Estimated by a model fitted to DFT

| formula | symmetry | case | method | remark | result |
|---|---|---|---|---|---|
| beta-Ga2O3 | - | nearest-neighbor pair of P in place of one Ga atom and C in place of one O atom | estimated HSE06 | - | reaction energy gain for C_O(+4) + P_Ga(+2) → C_O–P_Ga(+6) -1.39 eV |
| Si2N2O | Cmc21 | Sn in place of one Si atom next to a V_N vacancy | ML-HSE06 | - | binding energy for E_F pinned at the conduction band's bottom 0.4 eV |
| monoclinic ZrO2 | - | N_i defect paired with a single Lu atom replacing Zr at nearest-neighbour distance | ML-estimated HSE06 | shallow levels aren't counted | thermodynamic +2/+1 level above the valence band 1.23 eV |
| zinc-blende GaAs | - | F on As's site next to O on As's site | ML-predicted HSE06 | shallow levels aren't counted | +1/-1 charge-state transition energy above the VBM 1.05 eV |